Properties predicted by machine learning for possibly hypothetical materials.

Formula, Symmetry, Case, Method, Result
YbMn₂Si₂(10-17) surface, R3m, -, "ML-BEEF-vdW, on RPBE's structures", adsorption energy ΔE_S calculated with the BEEF-vdW functional -2.23 eV
ZrPt₃(111) surface, Pm-3m, -, ML-RPBE, RPBE-calculated sulfur adsorption energy ΔE_S* -1.42 eV
Nb₅Bi(010) surface, C2/m, -, an ML model of the study of adsorption in HSE06+D4 (starting from r2SCAN's structures), H adsorption energy (HSE06+D4) -1.25 eV
PdCr₃S₆(11-26) surface, R-3, -, ML-RPBE, ΔE_ads(OH) at the RPBE level 0.27 eV
Y2ZrGa7Pd, Cm, (111) surface, ML-r2SCAN, r²SCAN ΔE_ads(O) -1.60 eV
Tl3HfS2, R3m, (01-18) surface, ML-r2SCAN, r²SCAN ΔE_ads(F) -1.96 eV
LiAg₅In₄(001) surface, P-1, -, an ML model of the study of adsorption in HSE06 (starting from r2SCAN's structures), ΔE_ads(CO) at the HSE06 level -0.17 eV
RaCu₃O₄(001) surface, Cmmm, -, ML-r2SCAN, E_ads of H₂O (r2SCAN) -0.78 eV